Learned estimates of DFT results for materials that may not exist (not first-principles results)

crystal  symmetry  system  functional  remark  charge-state transition level (0/−) referenced to the VBM [eV]
Na2Ba4O5  R-3m  Ba-on-Na antisite (Ba_Na)  ML-hybrid DFT (HSE06)  further charges may be stable  3.92
ordered Sr0.5Ca0.5Te  R-3m  K-for-Te substitution (K_Te)  ML-hybrid DFT (HSE06)  further charges may be stable  2.20
MgSe  P63/mmc  Sb-for-Se substitution (Sb_Se)  ML-r²SCAN+rVV10 with HSE06 band edges  further charges may be stable  1.18
MgCdTe2  I-42d  Te on Mg's site  ML-r²SCAN+rVV10 with HSE06 band edges  further charges may be stable  1.75
Ca2TeSeO8  P21/c  F-for-O substitution (F_O)  ML-r²SCAN with HSE06 band edges  further charges may be stable  2.76
K3BAs2  C2/c  Si-for-B substitution (Si_B)  ML-hybrid DFT (HSE06)  further charges may be stable  1.28
MgV2O6  C2/m  Sc-for-Mg substitution (Sc_Mg)  ML-hybrid DFT (HSE06)  further charges may be stable  3.96
double perovskite Sr2MgWO6  I4/m  Dy-for-W substitution (Dy_W)  ML-r²SCAN with HSE06 band edges  further charges may be stable; 4f levels left out  1.17
LaAs2  P21/c  Ge-for-As substitution (Ge_As)  ML-r²SCAN+rVV10 with HSE06 band edges  further charges may be stable  0.12
Rb2TiSi2PbO9  P3m1  Pb monovacancy (V_Pb)  ML-DD-RSH-CAM  further charges may be stable  3.01
C14H10Br2N2  P21/c  native N interstitial (N_i)  ML-r²SCAN with HSE06 band edges  further charges may be stable  2.43
YAl7N8  Cm  C-for-N substitution (C_N)  ML-hybrid DFT (HSE06)  further charges may be stable  1.61
CaGa2Se4  Fddd  Li on Ca's site  ML-r²SCAN with HSE06 band edges  further charges may be stable  0.34
CuGaTeSe  Cc  Mg-for-Ga substitution (Mg_Ga)  ML-hybrid DFT (HSE06)  further charges may be stable  0.03
Cs2RbK6P3  P-3m1  O-for-P substitution (O_P)  ML-r²SCAN with HSE06 band edges  further charges may be stable  1.44
GeAsTe3  R-3  As monovacancy (V_As)  ML-r²SCAN with HSE06 band edges  further charges may be stable  0.00
BaRa3Cl8  Pm-3m  Cl monovacancy (V_Cl)  ML-r²SCAN with HSE06 band edges  further charges may be stable  6.00
Sr5Fe6O14  P21/c  Hg-for-Fe substitution (Hg_Fe)  ML-hybrid DFT (HSE06)  further charges may be stable  1.13
W2Si3O12  P213  vanadium-for-W substitution  ML-r²SCAN with HSE06 band edges  further charges may be stable  1.84
ScInSe3  R3c  In monovacancy (V_In)  ML-r²SCAN+rVV10 with HSE06 band edges  further charges may be stable  0.43
Ag2ZnGeSe2S2  Pmn21  S monovacancy (V_S)  ML-r²SCAN with HSE06 band edges  further charges may be stable  1.20
Ba4Sr2Ge3O12  P21/c  Bi-for-Ge substitution (Bi_Ge)  ML-r²SCAN with HSE06 band edges  further charges may be stable  3.25
Mg6Sn4Ge2Sb3As9  P-1  Mg monovacancy (V_Mg)  ML-r²SCAN with HSE06 band edges  further charges may be stable  0.15
SiS2  P21/c  Ga-for-Si substitution (Ga_Si)  ML-r²SCAN+rVV10 with HSE06 band edges  further charges may be stable  1.10
MgZnBeO3  Pmn21  Mg on Zn's site  ML-DD-RSH-CAM  further charges may be stable  6.42
ordered InAs0.2P0.8  P21  C-for-P substitution (C_P)  ML-hybrid DFT (HSE06)  further charges may be stable  0.02
C14H8In2N6O  C2/c  O monovacancy (V_O)  ML-hybrid DFT (HSE06)  further charges may be stable  2.90
ordered Mg0.8Zn0.2S  R3m  I-for-S substitution (I_S)  ML-r²SCAN with HSE06 band edges  further charges may be stable  3.82
BS2  P21/c  F on S's site  ML-r²SCAN+rVV10 with HSE06 band edges  further charges may be stable  1.62
ZnGeN2  Pna21  O on N's site  ML-r²SCAN with HSE06 band edges  further charges may be stable  3.34
Be3GeAs2Te2  P-4m2  Ge vacancy  ML-r²SCAN+rVV10 with HSE06 band edges  further charges may be stable  0.70
Mg2V2O7  P21/c  Ag-for-Mg substitution (Ag_Mg)  ML-r²SCAN with HSE06 band edges  further charges may be stable  2.35